Learned estimates of DFT results (not calculations)

| compound | space group | case | functional | result |
|---|---|---|---|---|
| Ca2GaPt2 | C2/c | - | ML-r²SCAN | visible light transmittance of a 10 nm film 33 % |
| SrF2(111)/CuBSe2(101) interface | - | - | ML-r²SCAN+rVV10 | interface dipole (ID) -0.8 eV |
| Be4Cs12K6Mn2O15 | P2_1/m | - | ML-r²SCAN+U and HSE06 | total IR intensity 12627 km/mol |
| AgK6P5 | C222 | - | ML-r²SCAN + SOC | valence-band spin-splitting coefficient α 0.073 eV Å |
| Cl6In2Tc | P2_1/c | - | ML-r²SCAN+rVV10 shifted to the HSE06 gap | direct optical absorption coefficient α at λ = 589 nm 0 per μm |
| BBr3Ge5H5N | P2_1/c | - | ML-r²SCAN+rVV10 shifted to the HSE06 gap | refractive index n (λ → ∞) 2.3 |
| ordered Mg0.25Cd0.75O | Cmmm | - | ML-r²SCAN | electron Fröhlich parameter αe 0.9 |
| Co3Ga16 | Ccce | - | ML-r²SCAN | ε2 at 3 eV excluding the intraband (Drude) term 27 |
| Li3Mg29Y4 | Pmna | - | ML-r²SCAN | hyperbolic bandwidth 0.00 eV |
| P2Se3(201) slab | Pnma | - | ML-r²SCAN+rVV10 | filled surface-state level above Ev 0.13 eV |
| GdO8RbS2 | C2/c | - | ML-r²SCAN and HSE06 | electronic part of the polarisability (αel) 14 Å³ per formula unit |
| NiPtO2 | R-3m | - | ML-r²SCAN | D(EF) 0.39 per eV per atom |
| Ag4Al3GaSn4 | Fm-3m | - | ML-r²SCAN | ε2 at 1 eV excluding the intraband (Drude) term 42 |
| ReS16W7 | Amm2 | - | ML-r²SCAN+rVV10 | maximum on-site magnetic moment 0.4 μ_B |
| AgHgIO | Pmma | - | ML-r²SCAN+rVV10 | constant-volume specific heat capacity at 298 K 0.20 J/g·K |
| InS8Y5 | F-43m | evaluated at temperature T = 300 K | ML-r²SCAN | median mean free path (MFP) of heat-conducting phonons 27 nm |